Tl2Nb3Cl9 in C2/c
functional: ML-r2SCAN+rVV10 shifted to the HSE06 gap
limiting efficiency of a 0.5-micrometre-thick solar cell based on the direct absorption spectrum: 16.9 %